compound & space group & case & functional & remark & result \\
\hline
RaZr(TaO$_3$)$_6$ & P-1 & - & ML-r2SCAN & - & valence-band hole effective mass 5.2 m₀ \\
Li$_3$GeSb$_2$As$_3$O$_{15}$ & C2/c & - & ML-r2SCAN & - & estimated VBM–CBM gap 3.38 eV \\
RbTlCaBr$_6$ & P312 & - & ML-r²SCAN+rVV10 & - & valence-band hole effective mass 7.3 m₀ \\
Si4Te5O3 & I-4 & - & ML-r2SCAN & - & estimated VBM–CBM gap 1.99 eV \\
ML bismuth oxychloride/cobalt disilicide (110) & - & - & ML-r²SCAN+rVV10 & - & unrelaxed W$_{sep}$ 0.27 J m-2 \\
iridium containing dissolved aluminum at 850 kelvin & - & - & ML-r2SCAN & - & free energy of solute segregation to grain boundaries -0.22 eV \\
lanthanum gallate/La$_{0.5}$Y$_{0.5}$Al$_{0.5}$Lu$_{0.5}$O$_3$ heterojunction, (001) orientation, at the in-plane lattice constant of LaAl$_{0.75}$Sc$_{0.25}$O$_3$ & - & - & an ML model of a dielectric-dependent hybrid + spin-orbit coupling & this method failed a lab check & electron barrier from LaGaO$_3$ into La$_{0.5}$Y$_{0.5}$Al$_{0.5}$Lu$_{0.5}$O$_3$ 1.41 eV \\
P6$_3$/mmc hafnium(10-11)/Pm-3m cesium chloride (110) interface & - & - & ML-r²SCAN+rVV10 with HSE06 band edges & this method failed a lab check & n-type Schottky barrier height 1.37 eV \\
P6$_3$/mmc thulium(0001)/P-3m1 Co$_2$AlSi$_2$(0001) & - & - & ML-r²SCAN+rVV10 & this method failed a lab check & interfacial work of separation 3.71 J m-2 \\
Re3S4F & C2/m & - & ML-r²SCAN+rVV10 & - & estimated VBM–CBM gap 1.64 eV \\
interface between calcium(111) and ruthenium dioxide (101) & - & - & ML-r²SCAN+rVV10 & this method failed a lab check & interfacial work of separation 3.85 J m-2 \\
samarium oxide/ML tungsten diselenide insulator-semiconductor interface & - & - & ML-r²SCAN with hybrid band edges & a learned potential made the glass; this method failed a lab check; 4f levels left out & electron barrier from WSe$_2$ into Sm$_2$O$_3$ 2.47 eV \\
In$_2$Sr$_2$NiF$_{12}$ & P-1 & - & ML-r²SCAN+U & - & valence-band hole effective mass 19.6 m₀ \\
Ta$_2$Zn$_3$Al & P6$_3$/mmc & - & ML-r2SCAN & - & bulk modulus K 168 GPa \\
Hf3Cu3Sb4O15 & P1 & (22-1) surface, from the bulk band edges & ML-HSE06 & - & ionization potential 6.37 eV \\
LiTi$_6$Al$_{10}$Pt$_{11}$ & C2/m & - & ML-r²SCAN, quasi-harmonic to first order & - & average linear CTE at room temperature (r2SCAN) 8.4 ×10⁻⁶ K⁻¹ \\